| Compound | Symmetry | System | Method | Remark | Formation energy with the Fermi level at midgap [eV] |
|---|---|---|---|---|---|
| MgSiAs2 | No. 122 | Cu_Mg, optimal growth conditions for forming the defect | ML-r²SCAN with HSE06 band edges | further charges may be stable | 0.46 |